| Compound | Functional | Remark | Effective work function [eV] |
|---|---|---|---|
| a-HfO₂–BaAu interface | ML-r2SCAN meta-GGA | a learned potential made the glass; this method failed a lab check | 3.30 |
| crystalline BeWC2 on amorphous HfO2 with 2 O/nm² between them | ML-r2SCAN meta-GGA | a learned potential made the glass; this method failed a lab check | 4.27 |
| a-Al₂O₃–Ti₃Sc interface | ML-r2SCAN meta-GGA | a learned potential made the glass; this method failed a lab check | 3.55 |
| a-HfO₂–Ni₃Fe interface | ML-r2SCAN meta-GGA | a learned potential made the glass; this method failed a lab check | 4.27 |
| a-Al₂O₃–crystalline W₃Lu interface, interfacial oxygen 4.5 nm⁻² | ML-r2SCAN meta-GGA | a learned potential made the glass; this method failed a lab check | 3.89 |
| Re3Mo on amorphous ZrO2 with 7 O/nm² between them | ML-r2SCAN meta-GGA | a learned potential made the glass; this method failed a lab check | 4.67 |
| a-SiO₂–MoHf interface | ML-r2SCAN meta-GGA | a learned potential made the glass; this method failed a lab check | 3.80 |
| a-Al₂O₃–IrBe₃ interface | ML-r2SCAN meta-GGA | a learned potential made the glass; this method failed a lab check | 3.82 |